Surrogate-model predictions

compound; method; work of separation [J/m²]
SrNb2O6(011) [P2_1/c]/SrS2(100) [I4/mcm] stack; ML-r2SCAN+rVV10; 0.91